Estimated by a model fitted to DFT

surrogate r2SCAN+rVV10 predicts that Pm-3m PrHg(110) on C2/c Ta6S(10-1) has a work of separation of 2.5 J/m².
surrogate r2SCAN+rVV10 gives P4/mmm MnAl(001) on Pm-3m NiAl(110) a work of separation of 3.5 J/m².
surrogate r2SCAN+rVV10 gives IrO2(110) on a K2Se3(110) substrate (remark: this method failed a lab check: work of separation) a work of separation of 1.2 J/m².
surrogate r2SCAN+rVV10 predicts that Pm-3m ZrRu(100) on Pnma SrY2O4(001) (remark: this method failed a lab check: work of separation) has a work of separation of 2.1 J/m².
surrogate r2SCAN+rVV10 predicts that ZrB2(11-20) on a PdGe(101) substrate has a work of separation of 3.2 J/m².
surrogate r2SCAN+rVV10 predicts that Sb2Te(0001) on a SnO2(110) substrate (remark: this method failed a lab check: work of separation) has a work of separation of 0.6 J/m².
surrogate r2SCAN+rVV10 gives Pb(111) on Si-ended La2SiO5(010) (X1 oxyorthosilicate structure) (remark: this method failed a lab check: a work of adhesion's change between two substrates) a work of separation of 0.4 J/m².
surrogate r2SCAN+rVV10 predicts that Rh(100) on a ScSe(100) substrate has a work of separation of 3 J/m².
surrogate r2SCAN+rVV10 gives Cu(111) on a Mo3Ge(100) substrate a work of separation of 3.3 J/m².
surrogate r2SCAN+rVV10 predicts that TaAs(103) on a W5Si3(100) substrate has a work of separation of 2.3 J/m².
surrogate r2SCAN+rVV10 predicts that Sr(10-11) on a CaCd2P2(10-11) substrate (remark: this method failed a lab check: work of separation) has a work of separation of 1.5 J/m².
surrogate r2SCAN+rVV10 gives Pbam Y4C5(100) on Fm-3m Ni(111) a work of separation of 2.3 J/m².
surrogate r2SCAN+rVV10 gives CuInS2(110) on an AlAs(110) substrate a work of separation of 1.6 J/m².
surrogate r2SCAN+rVV10 predicts that Sc2C(0001) on a SnSe(010) (Cmcm) substrate (remark: this method failed a lab check: work of separation) has a work of separation of 1.9 J/m².
surrogate r2SCAN+rVV10 predicts that Mo(110) on Nb-terminated Nb2AlC(0001) (remark: this method has passed no lab check, and failed one on pairs that react) has a work of separation of 5.4 J/m².
surrogate r2SCAN+rVV10 gives Ti3Se4(10-10) on a ZrIr3(111) substrate a work of separation of 2.3 J/m².
surrogate r2SCAN+rVV10 gives SrTiN2(001) on an InSbS3(001) substrate a work of separation of 0.7 J/m².
surrogate r2SCAN+rVV10 gives ZrB2(10-11) on a Tc(10-10) substrate a work of separation of 4.4 J/m².
surrogate r2SCAN+rVV10 gives LaPt2(100) on a Cr5B3(101) substrate a work of separation of 3.6 J/m².
surrogate r2SCAN+rVV10 gives tetragonal BaTiO3(100) on a SrZn2P2(0001) substrate a work of separation of 0.9 J/m².
surrogate r2SCAN+rVV10 gives BaPd(010) on a NaErS2(0001) substrate (remark: this method failed a lab check: work of separation) a work of separation of 0.8 J/m².
surrogate r2SCAN+rVV10 gives Pt3Sn(111) on corundum-structured Al2O3(0001) (remark: this method failed a lab check: a work of adhesion's change between two substrates) a work of separation of 1.2 J/m².
surrogate r2SCAN+rVV10 gives P213 PtAl(100) on R-3m SrNiF6(10-10) (remark: this method failed a lab check: work of separation) a work of separation of 2.1 J/m².
surrogate r2SCAN+rVV10 predicts that P42/mnm IrO2(100) on Pm-3m ScPt(110) has a work of separation of 4.8 J/m².
surrogate r2SCAN+rVV10 predicts that Co(0001) on HfSiO4(100) (remark: this method failed a lab check: a work of adhesion's change between two substrates) has a work of separation of 0.9 J/m².
surrogate r2SCAN+rVV10 gives Fe(110) on a Cr2AlC(10-10) substrate a work of separation of 3.1 J/m².
surrogate r2SCAN+rVV10 gives Fm-3m Cu(110) on I4/mmm Ba2PbO4(001) (remark: this method failed a lab check: work of separation) a work of separation of 1.4 J/m².
surrogate r2SCAN+rVV10 predicts that Al(100) on a Mo3Al2C(100) substrate has a work of separation of 3.4 J/m².
surrogate r2SCAN+rVV10 gives Ti(10-10) on an InGaN2(100) [wurtzite (11-20)] substrate (remark: this method failed a lab check: work of separation) a work of separation of 4.2 J/m².
surrogate r2SCAN+rVV10 gives P63/mmc Co(10-10) on Fm-3m SrF2(111) (remark: this method failed a lab check: work of separation) a work of separation of 0.5 J/m².
surrogate r2SCAN+rVV10 gives LaZn(111) on a rhombohedral Al2O3(01-12) substrate (remark: this method failed a lab check: work of separation) a work of separation of 1.3 J/m².
surrogate r2SCAN+rVV10 gives ScAlCO(10-11) on a SnO2(110) substrate a work of separation of 2.4 J/m².